Output of a DFT surrogate for known or invented materials (not simulated directly):

a-Ga0.53Al0.35Zr0.12O1.42N0.09 / ML-DFT (r2SCAN) (remark: a learned potential made the glass) / static dielectric constant ε_0: 11.8
a-Se54Sn21Ga16Ag9 / ML-DFT (r2SCAN) (remark: a learned potential made the glass) / static dielectric constant ε_0: 21.8